Surrogate-model predictions for possibly hypothetical materials (not simulated directly)

At the ML-r2SCAN+rVV10 level, the (0001) surface plane of Pd6BiSe in R-3m shows a work function of 5.07 eV.

According to ML-DFT (r2SCAN), the (011) surface plane of In3CoC4 in Immm has a surface energy of 0.62 J/m2.